Estimates from a network trained on simulations for materials that may not exist (not calculations):

Calculations on Li6Si3Pb3W2Se16 (No. 15) (at 300 K) with ML-r2SCAN yield a wave-like tunneling share of κ_L in percent of 36.7. Calculations on Ba2CaS3 (No. 91) with ML-r2SCAN yield a hole effective mass along the c axis of 1.19 m0. With ML-r2SCAN+U, we obtain for MnLaPoO6 (No. 15) a mean phonon frequency of 333 cm-1. With ML-r2SCAN+rVV10 shifted to the HSE06 gap, we obtain for BiZnSr2N (No. 160) a refractive index at a wavelength of 589 nm of 3.73.